Crystal & Space group & System & Method & Remark & Transition level above valence band (0/-1) [eV] \\
\hline
cadmium strontium oxide Cd$_{5}$SrO$_{6}$ & C2/m, #12 & O-site N & ML-r2SCAN with HSE06 band edges & further charges may be stable & 1.32 \\
Ta$_{2}$GeO$_{5}$ & Pnnm, #58 & O-site N & ML-HSE06 & further charges may be stable & 0.21 \\
LiPF6 & P21 & P on Li's site & ML-HSE06 & further charges may be stable & 7.40 \\
GaAl4Sb5 & Imm2 & Sb on Al's site & ML-r2SCAN+rVV10 with HSE06 band edges & further charges may be stable & 1.51 \\
BaZn(BO3)F & P-6 & B vacancy & ML-r2SCAN with HSE06 band edges & further charges may be stable & 2.74 \\
strontium indium tantalum oxide SrInTaO$_{5}$ & C2/c, #15 & Sr-site Ca & ML-r2SCAN with HSE06 band edges & further charges may be stable & 4.52 \\
orthorhombic SnMgN$_{2}$ & - & Mg-site Ti & ML-r2SCAN with HSE06 band edges & further charges may be stable & 2.82 \\
AlZn$_{2}$O$_{2}$N & Cmc2$_{1}$, #36 & Zn-site Ni & ML-DD-RSH-CAM & further charges may be stable & 4.27 \\
GeS$_{2}$ & P2$_{1}$/c, #14 & S-site Fe & ML-r2SCAN+rVV10 with HSE06 band edges & further charges may be stable & 2.36 \\
enargite-type Cu$_{3}$PS$_{4}$ & - & vacancy on the Cu sublattice & ML-r2SCAN with HSE06 band edges & further charges may be stable & 0.07 \\
barium sulfide BaS$_{2}$ & C2/c, #15 & S-site Br & ML-r2SCAN+rVV10 with HSE06 band edges & further charges may be stable & 1.67 \\
strontium hafnium tin sulfide SrHfSnS$_{5}$ & P2$_{1}$/m, #11 & vacancy on the Sr sublattice & ML-r2SCAN+rVV10 with HSE06 band edges & further charges may be stable & 0.51 \\
lead tin titanium oxide Pb$_{2}$SnTiO$_{6}$ & R3m, #160 & Sn-site Zr & ML-HSE06 & further charges may be stable & 3.54 \\
RbH$_{2}$N$_{3}$O$_{9}$ & P1, #1 & vacancy on the Rb sublattice & ML-r2SCAN with HSE06 band edges & further charges may be stable & 2.10 \\
lutetium tungsten oxide Lu$_{2}$WO$_{6}$ & P2$_{1}$2$_{1}$2$_{1}$, #19 & W-site Mn & ML-HSE06 & further charges may be stable & 1.02 \\
HfSi$_{2}$As$_{2}$S$_{2}$ & P-3m1, #164 & vacancy on the Hf sublattice & ML-r2SCAN with HSE06 band edges & further charges may be stable & 0.32 \\
weberite Ca$_{2}$Sb$_{2}$O$_{7}$ & - & Ca-site Na & ML-DD-RSH-CAM & further charges may be stable & 2.18 \\
ordered W$_{0.75}$Mo$_{0.25}$Se$_{2}$ & P-6m2, #187 & vacancy on the W sublattice & ML-r2SCAN+rVV10 with HSE06 band edges & further charges may be stable & 0.53 \\
barium titanium oxide BaTi$_{4}$O$_{9}$ & Pmmn, #59 & Ti-site Al & ML-r2SCAN with HSE06 band edges & further charges may be stable & 1.18 \\
In$_{6}$TeO$_{12}$ & R-3, #148 & Te-site N & ML-r2SCAN with HSE06 band edges & further charges may be stable & 1.72 \\
calcium oxide CaO$_{2}$ & C2/c, #15 & O-site N & ML-r2SCAN with HSE06 band edges & further charges may be stable & 2.94 \\
1:2 ordered perovskite Ta$_{2}$MgBa$_{3}$O$_{9}$ & - & O-site N & ML-r2SCAN with HSE06 band edges & further charges may be stable & 1.84 \\
ordered LiTa$_{0.25}$Nb$_{0.75}$O$_{3}$ & R3, #146 & Ta-site W & ML-DD-RSH-CAM & further charges may be stable & 4.89 \\
BeSnAsP & I212121 & In on Sn's site & ML-HSE06 & further charges may be stable & 0.02 \\